Estimates for ideal, clean interfaces

Crystal	Functional	Remark	Work of separation W_sep [J m-2]
Pt(111) on C-ended Ti3AlC(001) (antiperovskite structure)	surrogate r2SCAN+rVV10	this method has passed no lab check, and failed one on pairs that react	4.73
MgCu2-type YPt2(110)/hexagonal WS2(0001)	surrogate r2SCAN+rVV10	this method failed a lab check: work of separation	1.34
I4/mcm Hf2Si(101) on Pm-3m TbZn(110)	surrogate r2SCAN+rVV10	-	2.75
Ti-ended tetragonal perovskite-type PbTiO3(100)/Pd(001) interface	surrogate r2SCAN+rVV10	this method failed a lab check: a work of adhesion's change between two substrates	1.4
orthorhombic OsP2(101)/cubic BaZrO3(100)	surrogate r2SCAN+rVV10	-	1.55
hexagonal TaB2(10-11)/orthorhombic HfSi2(001)	surrogate r2SCAN+rVV10	-	2.63
orthorhombic CdP2(010)/cubic RbI(100)	surrogate r2SCAN+rVV10	-	0.44
Pa-3 RuSe2(100) on R-3m Tl2O(0001)	surrogate r2SCAN+rVV10	-	0.52
Pm-3m BaMoO3(100) on I4/mmm Pt2Si(112)	surrogate r2SCAN+rVV10	-	1.78
I4/mcm Zr2Si(001) on R-3m NaErS2(0001)	surrogate r2SCAN+rVV10	this method failed a lab check: work of separation	1.3
WSi-ended W5Si3-type W5Si3(110)/Cr(110) interface	surrogate r2SCAN+rVV10	this method has passed no lab check, and failed one on pairs that react	4.61
Cmcm TiSi2(021) on Fm-3m CaF2(110)	surrogate r2SCAN+rVV10	this method failed a lab check: work of separation	0.39